Estimated by a model fitted to DFT

With ML-estimated HSE06 hybrid DFT, we obtain for P on Hf's site next to interstitial H in monoclinic HfO2 [P21/c] (remark: shallow levels aren't counted) a (2+/0) defect level above the top of the valence band of 3.35 eV.
Calculations on Mo on Al's site next to Zr on Al's site in alpha-Al2O3 [R-3c] with ML-estimated HSE06 hybrid DFT (remark: shallow levels aren't counted) yield a (-/2-) defect level above the top of the valence band of 7.26 eV.